# Machine-learning estimates for known or invented materials (not first-principles results)

Task: estimate the ML-r2SCAN with HSE06 band edges result for Rh on O's site in SrSO4 in Pnma (remark: further charges may be stable).
Answer: charge-state transition level (0/-1) referenced to the VBM 4.35 eV

Task: estimate the ML-HSE06 + SOC result for the interface of GeSn (Sn fraction 0.125) with SiGe (Ge fraction 0.40625) on a (001) Si0.03125Ge0.96875 substrate (remark: this method failed a lab check).
Answer: band offset VBM(Ge0.875Sn0.125) − VBM(Si0.59375Ge0.40625) 0.60 eV

Task: estimate the ML-r2SCAN with HSE06's shift result for amorphous Ga24In17Se59 (remark: a learned potential made the glass; this method failed a lab check).
Answer: predicted optical band gap (Tauc) 1.54 eV

Q: What does ML-r2SCAN with HSE06's shift give for non-crystalline indium-antimony-tellurium (6 at.% In, 19 at.% Sb and 75 at.% Te) (remark: a learned potential made the glass; this method failed a lab check)?
A: The predicted optical band gap (Tauc) is 0.58 eV.

Q: What does ML-r2SCAN give for Ni5RuTi6 in Immm?
A: The plasma energy is 3.31 eV.

Task: estimate the ML-r2SCAN+rVV10 result for IrSTe2Y4 in P2/m.
Answer: plasma energy 2.67 eV

Q: What does ML-r2SCAN give for BCCe3O2 in P4/mmm?
A: The average linear thermal expansion coefficient at 300 K is 9.4 ×10⁻⁶ K⁻¹.

Q: What does an ML model of a dielectric-dependent hybrid + SOC give for the interface of β-(Al0.75In0.25)2O3 with β-Al0.25In0.5Ga1.25O3 on a (−201) β-Al1.5Ga0.5O3 substrate (remark: this method failed a lab check)?
A: The band offset CBM(β-Al0.25In0.5Ga1.25O3) − CBM(β-Al1.5In0.5O3) is -1.05 eV.